These calculated values have been blurred a little, so none is exact

| Formula | Case | Method | Remark | Binding energy, neutral complex from neutral partners [eV] |
|---|---|---|---|---|
| monoclinic HfO2 | nearest-neighbor pair of a nitrogen interstitial and substitutional sulfur on the oxygen sublattice | approximate HSE06 | S_O–N_i(0) can rearrange into a lower defect; S_O–N_i can rearrange into a lower defect; N_i can rearrange into a lower defect; a level of S_O–N_i may be missing | 0.26 |